ML-r2SCAN+rVV10 predicts that rhombohedral MoS₂(0001)/cubic ThO₂(111) (remark: this method failed a lab check) has a separation work of 0.42 J m⁻².
an ML model of a learned potential gives glassy Ga₀.₀₆Si₀.₁₂Se₀.₂₇S₀.₅₅ a volumetric mass density of 2.59 g/cm³.